Q: What does ML-r²SCAN with HSE06's shift give for amorphous Nb56Zr44 oxide (remark: a learned potential made the glass; this method failed a lab check)?
A: The predicted Tauc band gap is 4.28 eV.